Estimates, from a fitted model

Columns: ML-estimated linear coefficient of thermal expansion [ppm/K]; ML-estimated coefficient of thermal conductivity [W/m·K]
TbPd2Sn2: 13.9, 20.4
Ti0.96La0.04: 9.1, 11.3
CdN2S2: 17.2, 2.22
P3Zn4: 12.2, 3.45
HO2P: 29.9, 4.03
PbTi0.92V0.08O3: 6.0, 2.01
NP: 9.7, 48.0
Zn0.05Ag1.95F: 24.7, 38.7